Task: estimate the ML-DFT (r2SCAN) result for ZrTa3Fe4Ni4 (space group R3m).
Answer: ε″ (interband, 0.75 eV) 61

Q: What does ML-DFT (r2SCAN) give for Zn2MgLa (space group Pmc2_1, #26)?
A: The ε″ (interband, 0.75 eV) is 52.

Task: estimate the ML-DFT (r2SCAN) result for Ti2Mn3Mg3 (space group Pmmm).
Answer: ε″ (interband, 0.75 eV) 43

Task: estimate the ML-DFT (r2SCAN) result for Hf4RhAg2 (space group R-3m).
Answer: ε″ (interband, 0.75 eV) 48

Task: estimate the ML-DFT (r2SCAN) result for Ni4HfP4 (space group P4/mmm, #123).
Answer: ε″ (interband, 0.75 eV) 44

Q: What does ML-DFT (r2SCAN) give for GaPtCo3Fe3 (space group P4/mmm, #123)?
A: The ε″ (interband, 0.75 eV) is 37.

Q: What does ML-DFT (r2SCAN) give for Zn6IrTiBa2 (space group R-3m, #166)?
A: The ε″ (interband, 0.75 eV) is 36.

Task: estimate the ML-DFT (r2SCAN) result for Au9Ir5Cu6Ba10 (space group Amm2, #38).
Answer: ε″ (interband, 0.75 eV) 27